A fitted model's guesses:

We ran ML-hybrid DFT (HSE06) on Sb7S10 (R32, No. 155) and found that its electronic permittivity is 9.

When RbZn4As2P (P4/mmm) is calculated with ML-DFT (r2SCAN), the electronic permittivity by r2SCAN is 10.